Surrogate-model predictions

Pbcn BiVO4(010) on P-31m BaSb2O6(10-11) by ML-estimated r2SCAN+rVV10 => work per unit area to separate the interface into two free surfaces 0.93 J/m²
P6/mmm TiB2(10-11) deposited on Pmc21 InGaN2(010) [wurtzite (10-10)] by ML-estimated r2SCAN+rVV10 (remark: this method failed a lab check: work of separation) => work per unit area to separate the interface into two free surfaces 2.6 J/m²
Fm-3m Cu(110) deposited on P4132 Ta3Al2C(110) by ML-estimated r2SCAN+rVV10 => work per unit area to separate the interface into two free surfaces 3.95 J/m²
P63/mcm Zr5Si3(10-10) on Pnma LaLuO3(100) by ML-estimated r2SCAN+rVV10 (remark: this method failed a lab check: work of separation) => work per unit area to separate the interface into two free surfaces 2.21 J/m²
Ta-terminated TaN(0001) (tungsten carbide structure)/Sr(111) interface by ML-estimated r2SCAN+rVV10 (remark: this method has passed no lab check, and failed one on pairs that react) => reversible work per unit area to separate the interface into two free surfaces 2.3 J/m²
P6/mmm LaZn5(11-21) on Pm-3m LaSn3(100) by ML-estimated r2SCAN+rVV10 => work per unit area to separate the interface into two free surfaces 2.01 J/m²
Pm-3m TbMg(111) deposited on I4/mcm Ir3Si(101) by ML-estimated r2SCAN+rVV10 => work per unit area to separate the interface into two free surfaces 4.12 J/m²
I4/mmm ZrH2(101) deposited on F-43m CdS(100) by ML-estimated r2SCAN+rVV10 (remark: this method failed a lab check: work of separation) => work per unit area to separate the interface into two free surfaces 1.73 J/m²
P63/mmc NiSb(10-11) on I4mm BaSrTi2O6(110) [perovskite (100)] by ML-estimated r2SCAN+rVV10 (remark: this method failed a lab check: work of separation) => work per unit area to separate the interface into two free surfaces 1.54 J/m²
NaTaO3(001) (orthorhombic perovskite type)/Nb(110) interface by ML-estimated r2SCAN+rVV10 (remark: this method failed a lab check: a work of adhesion's change between two substrates) => reversible work per unit area to separate the interface into two free surfaces 1.9 J/m²
P-3m1 ZrTe2(0001) deposited on I41md TaAs(103) by ML-estimated r2SCAN+rVV10 => work per unit area to separate the interface into two free surfaces 0.42 J/m²
P63/mmc Pt2Si3(10-10) on Pm-3m RuAl(100) by ML-estimated r2SCAN+rVV10 => work per unit area to separate the interface into two free surfaces 4.85 J/m²
Pnma Cr3C2(001) deposited on Fddd TiGe2(111) by ML-estimated r2SCAN+rVV10 => work per unit area to separate the interface into two free surfaces 3.31 J/m²
P-3m1 La2O3(0001) deposited on R-3m RbHoO2(10-11) by ML-estimated r2SCAN+rVV10 => work per unit area to separate the interface into two free surfaces 0.72 J/m²
P63/mmc LiNbO2(0001) deposited on R-3m Sr3V2O8(0001) by ML-estimated r2SCAN+rVV10 => work per unit area to separate the interface into two free surfaces 1.98 J/m²
Immm Na2PtO2(010) deposited on F-43m InSb(110) by ML-estimated r2SCAN+rVV10 => work per unit area to separate the interface into two free surfaces 0.54 J/m²
P63/mmc Zr2InN(0001) deposited on I-42d CuAlTe2(103) by ML-estimated r2SCAN+rVV10 (remark: this method failed a lab check: work of separation) => work per unit area to separate the interface into two free surfaces 2.37 J/m²
Pm-3m Sc3InN(110) on Fm-3m CaF2(110) by ML-estimated r2SCAN+rVV10 (remark: this method failed a lab check: work of separation) => work per unit area to separate the interface into two free surfaces 1.07 J/m²
P63/mcm Zr5Si3(10-10) deposited on Pm-3m CoGa(110) by ML-estimated r2SCAN+rVV10 => work per unit area to separate the interface into two free surfaces 3.74 J/m²
I41md NbP(001) deposited on P21/c NdPO4(010) by ML-estimated r2SCAN+rVV10 (remark: this method failed a lab check: work of separation) => work per unit area to separate the interface into two free surfaces 1.47 J/m²
R-3m RbTmO2(10-14) on R-3m RbLuSe2(10-14) by ML-estimated r2SCAN+rVV10 => work per unit area to separate the interface into two free surfaces 0.68 J/m²
R-3m PtCoO2(0001) deposited on C2/m Pt3Si(11-1) by ML-estimated r2SCAN+rVV10 => work per unit area to separate the interface into two free surfaces 4.99 J/m²
Fm-3m Pt(110) deposited on Pnnm FeAs2(010) by ML-estimated r2SCAN+rVV10 (remark: this method failed a lab check: work of separation) => work per unit area to separate the interface into two free surfaces 2.82 J/m²
Ta-terminated Ta2B(001) (CuAl2 type)/Ru(0001) interface by ML-estimated r2SCAN+rVV10 (remark: this method has passed no lab check, and failed one on pairs that react) => reversible work per unit area to separate the interface into two free surfaces 5.88 J/m²
P21/m TaSe3(001) deposited on Fm-3m Co2MnSi(111) by ML-estimated r2SCAN+rVV10 => work per unit area to separate the interface into two free surfaces 2.16 J/m²
Li(110) on GaN(11−20) (wurtzite structure) by ML-estimated r2SCAN+rVV10 (remark: this method failed its lab check) => reversible work per unit area to separate the interface into two free surfaces 1.84 J/m²
P42/mnm RuO2(110) deposited on P-421m BaS3(001) by ML-estimated r2SCAN+rVV10 (remark: this method failed a lab check: work of separation) => work per unit area to separate the interface into two free surfaces 1.28 J/m²
Fm-3m Co(110) on Imma Zn2SnO4(010) [spinel (110)] by ML-estimated r2SCAN+rVV10 (remark: this method failed a lab check: work of separation) => work per unit area to separate the interface into two free surfaces 2.66 J/m²
P-3m1 CaO2H2(0001) deposited on R-3m B6P(0001) by ML-estimated r2SCAN+rVV10 => work per unit area to separate the interface into two free surfaces 0.3 J/m²
Pm-3m LaAlO3(100) deposited on Fm-3m LiCl(100) by ML-estimated r2SCAN+rVV10 => work per unit area to separate the interface into two free surfaces 0.88 J/m²
Im-3m Na(100) deposited on P4/nmm LaOCl(001) by ML-estimated r2SCAN+rVV10 (remark: this method failed a lab check: work of separation) => work per unit area to separate the interface into two free surfaces 0.26 J/m²
Pbca ZnSb(010) deposited on Fd-3m ZnFe2O4(110) by ML-estimated r2SCAN+rVV10 => work per unit area to separate the interface into two free surfaces 1.09 J/m²